These calculated values have been blurred a little, so none is exact

approximate HSE06 run on HfZrO4 (Pc), substitutional F on the O site and substitutional Sc on the Hf site on neighbouring sites, an ordered alloy finished: binding energy (positive if they attract) (F_O(-1) + Sc_Hf(-1) → F_O–Sc_Hf(-2)) = 0.17 eV
approximate HSE06 run on zinc-blende GaAs, 1NN complex of O occupying one As site with Mg occupying one Ga site (remark: the host may rearrange around O_As(-1)) finished: fixed-charge binding energy for Mg_Ga(-1) + O_As(-1) → Mg_Ga–O_As(-2) = 1.02 eV
approximate HSE06 run on β-Si3N4, interstitial O next to the C_Si substitutional defect (remark: some electrons of C_Si–O_i(-6) may be the host's own; C_Si–O_i(-6) may not be converged; C_Si–O_i can rearrange into a lower defect; C_Si(-4) can rearrange into a lower defect; some electrons of C_Si(-4) may be the host's own; C_Si(-4) may not be converged; the host may rearrange around O_i(-2)) finished: binding energy (positive if they attract) (C_Si(-4) + O_i(-2) → C_Si–O_i(-6)) = -1.66 eV
approximate HSE06 run on beta-Ga2O3, interstitial Li as a nearest neighbour of Al substituting for Ga finished: binding energy (Fermi level at the conduction band's bottom) = -0.17 eV
approximate HSE06 run on monoclinic HfO2, C on O's site next to interstitial Cu (remark: the host may rearrange around C_O–Cu_i(+4); a level of C_O–Cu_i may be missing) finished: charge-conserving binding energy for C_O(+3) + Cu_i(+1) → C_O–Cu_i(+4) = -0.11 eV
approximate HSE06 run on wurtzite ZnO (P63mc), first-neighbour pair formed by substitutional In on the Zn site and a vacancy left by a missing Zn atom finished: complex binding energy with E_F at the valence band's top = -0.12 eV
approximate HSE06 run on silicon, complex of Bi replacing a Si atom and Pt substituting for Si (remark: Bi_Si–Pt_Si(-1) has rearranged away from the named sites) finished: binding energy (positive if they attract) (Bi_Si(0) + Pt_Si(-1) → Bi_Si–Pt_Si(-1)) = 0.76 eV
approximate HSE06 run on α-quartz SiO2, Ga on Si's site next to Hf on Si's site (remark: Ga_Si–Hf_Si(0) has rearranged away from the named sites) finished: binding energy (positive if they attract) (Ga_Si(0) + Hf_Si(0) → Ga_Si–Hf_Si(0)) = 0.28 eV